Estimated by a model fitted to DFT

estimated r2SCAN predicts that the 0 state of Ta(Si) diffusing via V(Si) in Si (diamond-cubic) has a migration barrier of 2.21 eV. surrogate r2SCAN gives the 0 state of the Ni interstitial in TiO2 (rutile) an energy barrier for diffusion (excluding formation) of 0.53 eV.